Predictions of a model fitted to DFT for known or invented materials.

When SiSe$_2$ (110) [Ibam] with a PbF$_2$ (111) [Fm$\bar{3}$m] overlayer is calculated with ML-r2SCAN+rVV10 with HSE06 band edges, the barrier height for holes going from the film to the substrate is -1.1 eV.
We ran ML-r2SCAN+rVV10 with HSE06 band edges on F-43m InAs(100) on Cmcm Ta3N5(001) and found that its barrier height for holes going from the film to the substrate is 1.3 eV.
We ran ML-r2SCAN+rVV10 with HSE06 band edges on Fm-3m Mg2Si(111) on F-43m BN(110) and found that its barrier height for holes going from the film to the substrate is 3.8 eV.
We ran ML-r2SCAN+rVV10 with HSE06 band edges on Ba$_4$P$_2$O (001) [I4/mmm] with a BaSrTi$_2$O$_6$ (110) [I4mm] [perovskite (100)] overlayer, lattice match 2 and found that its barrier height for holes going from the film to the substrate is -3.0 eV.
We ran ML-r2SCAN+rVV10 with HSE06 band edges on MoSe$_2$ (0001) [P6$_3$/mmc] with a K$_2$Se (110) [Fm$\bar{3}$m] overlayer and found that its barrier height for holes going from the film to the substrate is 0.2 eV.
When Ca$_3$BN$_3$ (110) [P4/mmm] with a MgI$_2$ (0001) [P$\bar{3}$m1] overlayer is calculated with ML-r2SCAN+rVV10 with HSE06 band edges, the barrier height for holes going from the film to the substrate is -3.7 eV.
When SiSe$_2$ (010) [Ibam] with a CuInS$_2$ (110) [I$\bar{4}$2d] overlayer is calculated with ML-r2SCAN+rVV10 with HSE06 band edges, the barrier height for holes going from the film to the substrate is 1.0 eV.
When Fd-3m MgAl2O4(100) on Pnma GeS(100) is calculated with ML-r2SCAN+rVV10 with HSE06 band edges, the barrier height for holes going from the film to the substrate is -3.8 eV.
When Ag$_2$ZnSnS$_4$ (001) [I$\bar{4}$2m] with a RbSmSe$_2$ (10$\bar{1}$4) [R$\bar{3}$m] overlayer is calculated with ML-r2SCAN+rVV10 with HSE06 band edges (remark: 4f levels left out), the barrier height for holes going from the film to the substrate is -0.1 eV.
We ran ML-r2SCAN+rVV10 with HSE06 band edges on BaSiN$_2$ (010) [Cmce] with a Bi$_2$Te$_2$S (0001) [R$\bar{3}$m] overlayer and found that its barrier height for holes going from the film to the substrate is -0.7 eV.
We ran ML-r2SCAN+rVV10 with HSE06 band edges on Fd-3m Si(110) on Fm-3m Rb2O(110) and found that its barrier height for holes going from the film to the substrate is 1.4 eV.
We ran ML-r2SCAN+rVV10 with HSE06 band edges on I41/a BaWO4(001) on Fm-3m Cs2ZrCl6(111) and found that its barrier height for holes going from the film to the substrate is 0.1 eV.
When F-43m GaAs(100) on R-3m TlBiS2(10-14) is calculated with ML-r2SCAN+rVV10 with HSE06 band edges, the barrier height for holes going from the film to the substrate is 0.4 eV.
When BaSnO$_3$ (110) [Pm$\bar{3}$m] with a BaAu$_2$O$_4$ (110) [I4$_1$/a] overlayer, lattice match 4 is calculated with ML-r2SCAN+rVV10 with HSE06 band edges, the barrier height for holes going from the film to the substrate is 1.0 eV.
When Ca$_4$Sb$_2$O (001) [I4/mmm] with a K$_2$S (111) [Fm$\bar{3}$m] overlayer is calculated with ML-r2SCAN+rVV10 with HSE06 band edges, the barrier height for holes going from the film to the substrate is -2.2 eV.
We ran ML-r2SCAN+rVV10 with HSE06 band edges on P-3m1 SrMg2As2(0001) on P42/nmc HfO2(100), fit 2 and found that its barrier height for holes going from the film to the substrate is 3.6 eV.
We ran ML-r2SCAN+rVV10 with HSE06 band edges on SrTiO$_3$ (100) [Pm$\bar{3}$m] with a Cu$_3$TaSe$_4$ (100) [P$\bar{4}$3m] overlayer and found that its barrier height for holes going from the film to the substrate is 1.0 eV.
When ZrO$_2$ (100) [Pca2$_1$] with a LaN (100) [Fm$\bar{3}$m] overlayer is calculated with ML-r2SCAN+rVV10 with HSE06 band edges, the barrier height for holes going from the film to the substrate is 2.6 eV.
We ran ML-r2SCAN+rVV10 with HSE06 band edges on P3121 BaZnO2(0001) on P4/nmm BiOBr(001) and found that its barrier height for holes going from the film to the substrate is 2.0 eV.
When LaOBr (001) [P4/nmm] with a BaTiO$_3$ (100) [P4mm] overlayer is calculated with ML-r2SCAN+rVV10 with HSE06 band edges, the barrier height for holes going from the film to the substrate is 1.5 eV.
When I4/mmm CaO2(001) on R-3m MgCN2(01-12) is calculated with ML-r2SCAN+rVV10 with HSE06 band edges, the barrier height for holes going from the film to the substrate is -0.4 eV.
When Ag$_3$PSe$_4$ (010) [Pmn2$_1$] with an YSF (10$\bar{1}$0) [P6$_3$/mmc] overlayer is calculated with ML-r2SCAN+rVV10 with HSE06 band edges, the barrier height for holes going from the film to the substrate is -1.2 eV.
When Si (100) [Fd$\bar{3}$m] with a NaErS$_2$ (0001) [R$\bar{3}$m] overlayer, lattice match 2 is calculated with ML-r2SCAN+rVV10 with HSE06 band edges (remark: 4f levels left out), the barrier height for holes going from the film to the substrate is -0.7 eV.
We ran ML-r2SCAN+rVV10 with HSE06 band edges on HfO$_2$ (110) [Fm$\bar{3}$m] with an InAs (110) [F$\bar{4}$3m] overlayer and found that its barrier height for holes going from the film to the substrate is 2.8 eV.